ML estimates for known or invented materials

- H2In2SiS6 [Cc], at 300 K: ML-r2SCAN monoisotopic lattice thermal conductivity 1.22 W/(m K)
- Y2Mo2O7 [I41/a], temperature: 300 K: ML-r2SCAN+U+rVV10 monoisotopic lattice thermal conductivity 2.77 W/(m K)
- SrTe2W2O13 [I-4], temperature: 300 K: ML-r2SCAN monoisotopic lattice thermal conductivity 3.8 W/(m K)
- grossite CaAl4O7, temperature: 300 K: ML-r2SCAN monoisotopic lattice thermal conductivity 9.8 W/(m K)
- RbBi5Se8 [F-43m], temperature: 300 K: ML-r2SCAN+rVV10 monoisotopic lattice thermal conductivity 0.38 W/(m K)
- Na2CaO2 [P-3m1], temperature: 300: ML-r2SCAN average lattice thermal conductivity κL at room temperature without isotope scattering (Boltzmann transport equation, r2SCAN) 6.0 W/(m K)
- AlO(OH) [Pmn21], at 300 K: ML-r2SCAN monoisotopic lattice thermal conductivity 31.0 W/(m K)
- Ti3SnO8 [P-43m]: ML-r2SCAN average lattice thermal conductivity κL at room temperature without isotope scattering (Boltzmann transport equation, r2SCAN) 2.40 W/(m K)